formula	theory	remark	formation energy per atom [eV atom⁻¹]
glassy Al0.56Ge0.19K0.16Mg0.09O1.39	ML-r2SCAN+rVV10	a learned potential made the glass	-2.75
amorphous Si34H32N34 at 2.098 g/cm³	ML-r2SCAN+rVV10	a learned potential made the glass	-0.63
glassy Si–C–N (55 at.% Si, 10 at.% C and 35 at.% N, density 2.894 g/cm³)	ML-r2SCAN+rVV10	a learned potential made the glass	-0.51
glassy Sb0.2Te0.15Se0.1S0.55	ML-r2SCAN+rVV10	a learned potential made the glass	-0.02
glassy LaHfOxNy (La:Hf = 77:23, O:N = 70:30)	ML-r2SCAN+rVV10	a learned potential made the glass	-3.02
melt-quenched amorphous Ca0.34Mg0.3Ge0.36	ML-r2SCAN+rVV10	a learned potential made the glass	-0.32
amorphous Fe50Hf35Y15 oxide	ML-r2SCAN+rVV10	a learned potential made the glass	-3.05
glassy Si0.64C0.3O0.06 (density 2.239 g/cm³)	ML-r2SCAN+rVV10	a learned potential made the glass	0.07
amorphous Ge83Pb17 oxide	ML-r2SCAN+rVV10	a learned potential made the glass	-1.68
amorphous Al82Zr18 oxide	ML-r2SCAN+rVV10	a learned potential made the glass	-3.31
glassy SiBaOxNy (Si:Ba = 71:29, O:N = 64:36)	ML-r2SCAN+rVV10	a learned potential made the glass	-2.39
amorphous Zn63Ag31Bi6 oxide	ML-r2SCAN+rVV10	a learned potential made the glass	-1.18
glassy Sn0.43Hf0.27In0.17P0.13O1.98	ML-r2SCAN+rVV10	a learned potential made the glass	-2.38
glassy Sn0.58Al0.38In0.04O1.79	ML-r2SCAN+rVV10	a learned potential made the glass	-2.23
amorphous As56Te44	ML-r2SCAN+rVV10	a learned potential made the glass	0.13
glassy Ta0.55Al0.25La0.2O2.05	ML-r2SCAN+rVV10	a learned potential made the glass	-3.24